Machine-learning estimates, not calculations

Crystal, Functional, Remark, Work of separation per unit area [J/m2]
rhombohedral NaTmS2(10-14)/cubic Cu3TaSe4(100), ML-estimated r2SCAN+rVV10, -, 0.8
cubic ThRh3(111)/hexagonal Zr2InN(0001), ML-estimated r2SCAN+rVV10, -, 4.39
orthorhombic NiGe(011)/cubic ThGe(100), ML-estimated r2SCAN+rVV10, -, 1.93
tetragonal Ta2Se(001)/cubic CaTe(100), ML-estimated r2SCAN+rVV10, this method failed a lab check: work of separation, 0.37
Fm-3m HfN(100) on Fm-3m CdO(100), ML-estimated r2SCAN+rVV10, this method failed a lab check: work of separation, 3.38
hexagonal Er(10-11)/cubic ZrO2(111), ML-estimated r2SCAN+rVV10, this method failed a lab check: work of separation, 2.23
orthorhombic IrGe(101)/tetragonal ThCl4(001), ML-estimated r2SCAN+rVV10, this method failed a lab check: work of separation, 0.53
cubic Al(100)/cubic PrHg(111), ML-estimated r2SCAN+rVV10, -, 1.91
monoclinic ScTaO4(110)/cubic Ar(100), ML-estimated r2SCAN+rVV10, -, 0.15
hexagonal HfB2(10-11)/orthorhombic Rh2S3(001), ML-estimated r2SCAN+rVV10, this method failed a lab check: work of separation, 2.66
cubic Ge(111)/SnSe(100) [Pnma], ML-estimated r2SCAN+rVV10, -, 0.82
orthorhombic NiSi(001)/hexagonal Ta5N6(10-10), ML-estimated r2SCAN+rVV10, -, 3.29